| Formula | Space group | Method | Estimated band gap [eV] |
|---|---|---|---|
| Mg6Zn2Sb3Ru6Pt15 | Pbam | ML-DFT-HSE06 | 0.0 |
| Sr2ScO3Br | P4/nmm | ML-G0W0 with spin-orbit coupling | 6.2 |
| CsTh2As2P | P-3m1 | ML-HSE06 with spin-orbit coupling | 0.9 |
| Sr3Hf3B2WN10 | P-3m1 | ML-DFT-HSE06 | 1.6 |
| Cs2ScCl5 | P4/mmm | ML-DFT-HSE06 | 5.0 |
| NbW5ReS22 | P1 | ML-HSE06+D3 | 1.8 |
| Rb2SrScV6O16 | I-4 | ML-DFT-HSE06 | 2.6 |
| KBaF3 | R-3 | ML-DFT-HSE06 | 8.0 |